Crystal; Space group; Functional; Result
HfPt9Sn2; P4/mmm; ML-r2SCAN; second-order elastic constant C12 192 GPa
Ta2MnAs2Se6; C2/m; ML-r²SCAN+rVV10; transport spin polarization -1 %